Q: What does ML-r²SCAN+rVV10 with HSE06 band edges give for an arsenic atom occupying an antimony lattice site (As<sub>Sb</sub>) in cubic CsK<sub>2</sub>Sb (in the growth that favours it most) (remark: further charges may be stable)?
A: The ΔH<sub>f</sub> (E<sub>F</sub> = E<sub>VBM</sub> + E<sub>g</sub>/2) is 0.12 eV.

Task: estimate the ML-r²SCAN with HSE06 band edges result for a neodymium atom occupying a calcium lattice site (Nd<sub>Ca</sub>) in minrecordite (C<sub>2</sub>CaO<sub>6</sub>Zn) (in the growth that favours it most) (remark: further charges may be stable).
Answer: ΔH<sub>f</sub> (E<sub>F</sub> = E<sub>VBM</sub> + E<sub>g</sub>/2) 0.54 eV